Values estimated by a neural network for real and hypothetical materials

Calculations on glassy TaSrAlON (21.4 at.% Ta, 11.4 at.% Sr, 4.1 at.% Al, 47.3 at.% O and 15.8 at.% N) with ML-r2SCAN+rVV10 (remark: a learned potential made the glass) yield a density of 6.8 g/cm³.
Calculations on glassy Ga–Si–Te–Se (17 at.% Ga, 9 at.% Si, 57 at.% Te and 17 at.% Se) with ML-r2SCAN+rVV10 (remark: a learned potential made the glass) yield a density of 5.0 g/cm³.